Estimated by a model fitted to DFT

Crystal, Theory, Remark, Interfacial work of separation [J m-2]
Al3Sc(111) on a BeO(11−20) (wurtzite type) substrate, ML-predicted r2SCAN+rVV10, this method failed a lab check: a work of adhesion's change between two substrates, 0.6
LaS(100) on top of Ba2BiSbO6(11-20), ML-predicted r2SCAN+rVV10, this method failed a lab check: work of separation, 1.9
Im-3m Nb(110) on I41/amd YSi2(101), ML-predicted r2SCAN+rVV10, -, 3.4
TiH2(101) on top of CoB(001), ML-predicted r2SCAN+rVV10, -, 3.7
Pm-3m Fe4N(100) on I41/a CaMoO4(101), ML-predicted r2SCAN+rVV10, this method failed a lab check: work of separation, 1.2
Pm-3m Ca3SnO(100) on P63mc AlN(10-10), ML-predicted r2SCAN+rVV10, -, 1.7
PtSb(10-10) on top of AgAlSe2(101), ML-predicted r2SCAN+rVV10, this method failed a lab check: work of separation, 0.6
LaNi2(110) on top of SrAl4O7(001), ML-predicted r2SCAN+rVV10, this method failed a lab check: work of separation, 1.8